Estimated by a model fitted to DFT

LuIr₂(100)/Nb₅N₆(101̄0) stack
functional: estimated r²SCAN+rVV10
separation work: 4.32 J/m^2

Pnma GdScO3(100) on P21/c La2Si2O7(011)
functional: estimated r²SCAN+rVV10
separation work: 1.09 J/m^2

hexagonal NbN(101̄0)/Na₃OCl(100) stack
functional: estimated r²SCAN+rVV10
remark: this method failed a lab check: work of separation
separation work: 1.5 J/m^2

P213 PdGa(111) on P63/mmc Nd(0001)
functional: estimated r²SCAN+rVV10
separation work: 2.94 J/m^2